Machine-learning estimates, not calculations

Compound & Method & Remark & Work of separation per unit area [J m-2] \\
\hline
Pnma TiSi(001) on P63/mmc Tc(10-11) & surrogate r2SCAN+rVV10 & - & 4.6 \\
Os(0001) (P63/mmc) on a LuMg(100) (Pm-3m) substrate & surrogate r2SCAN+rVV10 & - & 3.98 \\
Mg(10-11) (P63/mmc) on a PtGe(001) (Pnma) substrate & surrogate r2SCAN+rVV10 & - & 2.21 \\
Fm-3m LaSb(100) on I-43d Cu15Si4(100) & surrogate r2SCAN+rVV10 & - & 1.77 \\
LaMg3(111) (Fm-3m) on a CaCrO4(110) (I41/amd) substrate & surrogate r2SCAN+rVV10 & this method failed a lab check: work of separation & 1.87 \\
P21/m ZrTe3(001) on P63/mmc Os(0001) & surrogate r2SCAN+rVV10 & - & 1.74 \\
Pm-3m SrMg(100) on I-42d MgSiAs2(101) & surrogate r2SCAN+rVV10 & this method failed a lab check: work of separation & 1.68 \\
P63/mmc Ti2AlC(0001) on R-3m KLaO2(10-14) & surrogate r2SCAN+rVV10 & this method failed a lab check: work of separation & 1.36 \\